Machine-learning estimates, not calculations

Q: What does surrogate r2SCAN+rVV10 give for Fm-3m ScS(100) on R-3m Cs2O(0001) (remark: this method failed a lab check: work of separation)?
A: The ideal work of separation (W_sep) is 0.3 J/m2.

Task: estimate the surrogate r2SCAN+rVV10 result for a NiS(11-20)/AcCl3(10-10) stack (remark: this method failed a lab check: work of separation).
Answer: ideal work of separation (W_sep) 0.3 J/m2

Task: estimate the surrogate r2SCAN+rVV10 result for a Zr(0001)/Ga2S3(010) stack (remark: this method failed a lab check: work of separation).
Answer: ideal work of separation (W_sep) 2.3 J/m2

Q: What does surrogate r2SCAN+rVV10 give for P4/mcc NbTe4(110) on I41md TaAs(103)?
A: The ideal work of separation (W_sep) is 0.6 J/m2.

Task: estimate the surrogate r2SCAN+rVV10 result for a Mo2C(101)/DyH2(111) stack.
Answer: ideal work of separation (W_sep) 2.8 J/m2

Task: estimate the surrogate r2SCAN+rVV10 result for Zn(0001) on top of Ta-terminated aluminium diboride-type TaB2(0001) (remark: this method has passed no lab check, and failed one on pairs that react).
Answer: separation work 3.4 J/m2

Task: estimate the surrogate r2SCAN+rVV10 result for a Nb(110)/Ga2AsP(112) [zincblende (110)] stack (remark: this method failed a lab check: work of separation).
Answer: ideal work of separation (W_sep) 2.6 J/m2

Task: estimate the surrogate r2SCAN+rVV10 result for a VRh3(111)/Mo2GaC(0001) stack.
Answer: ideal work of separation (W_sep) 5.5 J/m2

Task: estimate the surrogate r2SCAN+rVV10 result for Im-3m Nb(110) on Pm-3m NiAl(110).
Answer: ideal work of separation (W_sep) 3.9 J/m2

Q: What does surrogate r2SCAN+rVV10 give for a Sr(10-10)/NiSb(10-11) stack?
A: The ideal work of separation (W_sep) is 2 J/m2.

Q: What does surrogate r2SCAN+rVV10 give for I4/mmm Pa(101) on Pm-3m ErMg(100)?
A: The ideal work of separation (W_sep) is 2.5 J/m2.

Task: estimate the surrogate r2SCAN+rVV10 result for Ce(001) on top of Ta-terminated TaN(0001) (tungsten carbide type) (remark: this method has passed no lab check, and failed one on pairs that react).
Answer: separation work 3.5 J/m2

Q: What does surrogate r2SCAN+rVV10 give for a Pd(100)/Ge(111) stack (remark: this method failed a lab check: work of separation)?
A: The ideal work of separation (W_sep) is 3.3 J/m2.

Task: estimate the surrogate r2SCAN+rVV10 result for a Pt5Se4(001)/La2SiO5(010) stack (remark: this method failed a lab check: work of separation).
Answer: ideal work of separation (W_sep) 0.7 J/m2

Q: What does surrogate r2SCAN+rVV10 give for Pnma Sr3SiO(010) on I41/a CaMoO4(001)?
A: The ideal work of separation (W_sep) is 1 J/m2.

Task: estimate the surrogate r2SCAN+rVV10 result for a bcc W(110)/SrMg2As2(10-11) stack (remark: this method failed a lab check: work of separation).
Answer: ideal work of separation (W_sep) 1.5 J/m2

Q: What does surrogate r2SCAN+rVV10 give for Ti(0001) on top of wurtzite-type GaN(10−10) (remark: this method failed its lab check)?
A: The separation work is 3.4 J/m2.

Q: What does surrogate r2SCAN+rVV10 give for Pt3Sn(111) on top of CuAl2-type Ta2Si(101) (remark: this method has passed no lab check, and failed one on pairs that react)?
A: The separation work is 4 J/m2.

Task: estimate the surrogate r2SCAN+rVV10 result for Pnma SrCaGe(001) on P41212 SiO2(101).
Answer: ideal work of separation (W_sep) 2.7 J/m2

Task: estimate the surrogate r2SCAN+rVV10 result for Pm-3n Mo3Ge(100) on I4/mmm NbGa3(101).
Answer: ideal work of separation (W_sep) 3.6 J/m2

Q: What does surrogate r2SCAN+rVV10 give for an Ag(100)/Sr4As2O(001) stack (remark: this method failed a lab check: work of separation)?
A: The ideal work of separation (W_sep) is 0.9 J/m2.

Q: What does surrogate r2SCAN+rVV10 give for P4132 Mo3Al2C(100) on P63/mmc Be(10-10)?
A: The ideal work of separation (W_sep) is 3.6 J/m2.

Q: What does surrogate r2SCAN+rVV10 give for a Nb4AlC3(0001)/hexagonal GaN(0001)B stack (remark: this method failed a lab check: work of separation)?
A: The ideal work of separation (W_sep) is 3.8 J/m2.

Q: What does surrogate r2SCAN+rVV10 give for a Zr2InN(0001)/bcc W(110) stack?
A: The ideal work of separation (W_sep) is 5.1 J/m2.

Task: estimate the surrogate r2SCAN+rVV10 result for Pm-3m LuPd(100) on Pnma GaO2H(100) (remark: this method failed a lab check: work of separation).
Answer: ideal work of separation (W_sep) 2.3 J/m2

Q: What does surrogate r2SCAN+rVV10 give for a K2Te(111)/Ba3SiO5(110) stack?
A: The ideal work of separation (W_sep) is 0.7 J/m2.

Task: estimate the surrogate r2SCAN+rVV10 result for a HgIn(01-12)/CuInTe2(103) stack (remark: this method failed a lab check: work of separation).
Answer: ideal work of separation (W_sep) 0.8 J/m2

Q: What does surrogate r2SCAN+rVV10 give for a Co2B(101)/Sm(0001) stack?
A: The ideal work of separation (W_sep) is 3.7 J/m2.

Q: What does surrogate r2SCAN+rVV10 give for Fm-3m Rb2TeCl6(110) on I-42d CuBSe2(110)?
A: The ideal work of separation (W_sep) is 0.3 J/m2.

Task: estimate the surrogate r2SCAN+rVV10 result for a Zr(0001)/ScRh3(110) stack.
Answer: ideal work of separation (W_sep) 5.2 J/m2

Task: estimate the surrogate r2SCAN+rVV10 result for Pt(001) on top of rock salt-type HfC(001) (remark: this method has passed no lab check, and failed one on pairs that react).
Answer: separation work 4 J/m2

Q: What does surrogate r2SCAN+rVV10 give for P63/mmc CuS(0001) on P-6m2 LiPd(0001)?
A: The ideal work of separation (W_sep) is 2.8 J/m2.